In place of calculations or measurements, all entries below give a machine-learned model's estimate of what the named method would yield. Some random noise has been added.

ML-estimated HSE06 puts the binding energy for the nearest-neighbour configuration of the Hf-on-In substitution and one Pd atom in place of a host In atom in zinc-blende InP (remark: all defects neutral) at about 0.9 eV.
ML-estimated HSE06 | the Co-on-Ge substitution immediately neighbouring the F interstitial in quartz-type GeO2 | defect-pair binding energy (all species neutral, positive for attraction) | 2.0 eV
The defect-defect binding energy for the Y_B substitutional defect immediately neighbouring interstitial Li in cubic BN (remark: all defects neutral), according to ML-estimated HSE06, is 0.8 eV.
Using ML-estimated HSE06, we find that the binding energy for La substituting for W next to Cu occupying one W site in WS2 (P63/mmc) (remark: all defects neutral) is 0.7 eV.
We consider the 1NN complex of P substituting for Be with the O monovacancy in BeO, for which the ML-estimated HSE06 neutral complex binding energy is about 1.83 eV.
ML-estimated HSE06 pair binding energy (energy of the isolated neutral defects minus that of the neutral pair) for bulk 2H-WSe2 containing one Fe atom in an interstitial position and one Ag atom in place of a host W atom as nearest neighbours: 2.9 eV.
Checked the ML-estimated HSE06 complex binding energy (sum of the two neutral formation energies minus that of the neutral pair) for the 1NN complex of the Br_O substitutional defect with one W atom in place of a host Al atom in LaAlO3 (R-3c) and got 0.1 eV.
ML-estimated HSE06 predicts the pairwise binding energy for the Sr_W substitutional defect next to the Nb adatom in monolayer WS2 (remark: all defects neutral) to be 6.7 eV.
The ML-estimated HSE06 data give the pairwise binding energy for Ag occupying one Al site with Hf on the La sublattice as its nearest neighbour in LaAlO3 (R-3c) (remark: all defects neutral) as about 4.4 eV.
The ML-estimated HSE06 pairing energy (isolated neutral defects minus neutral pair, positive if bound) for the Ni interstitial with a single Cl atom replacing O as its nearest neighbour in TiO2 (I41/amd) is -0.4 eV.
For a system consisting of an interstitial Ta atom and Zn on the Si sublattice in adjacent positions in the HfSiO4 lattice, the ML-estimated HSE06 neutral binding energy (referenced to the two isolated neutral defects, positive if pairing is favoured) is 9.1 eV.
Modelling a complex of substitutional Re on the Hf site and an extra Ti atom between lattice sites at nearest-neighbour separation in polar orthorhombic HfO2 with ML-estimated HSE06, one finds that the complex binding energy (sum of the two neutral formation energies minus that of the neutral pair) is 6.1 eV.
Turning to vanadium on the Mo sublattice immediately neighbouring one Cu atom adsorbed on the sheet in monolayer MoS2, the ML-estimated HSE06 neutral-pair binding energy amounts to 2.3 eV.
The table lists the ML-estimated HSE06 pair binding energy (neutral charge states, negative if unbound) for 4H-SiC with the Bi_C substitutional defect sitting right next to the S_i defect as 2.19 eV.
With the ML-estimated HSE06 functional, the binding energy (separated minus paired, all defects neutral) for GaSb containing the Pt_i defect and an interstitial Ag atom as nearest neighbours works out to 1.14 eV.
Next is the first-neighbour pair formed by an extra O atom between lattice sites and Ca occupying one W site in bulk 2H-WS2, where ML-estimated HSE06 puts the pair binding energy (neutral charge states, negative if unbound) at 1.0 eV.
